Estimates for ideal, clean interfaces

* hexagonal YB2(10-11) with a hexagonal Pm(0001) overlayer: estimated r2SCAN+rVV10 interfacial work of separation 2.5 J/m2
* Pm-3m SmRh(110) on P3221 SiO2(10-11): estimated r2SCAN+rVV10 (remark: this method failed a lab check: work of separation) interfacial work of separation 3 J/m2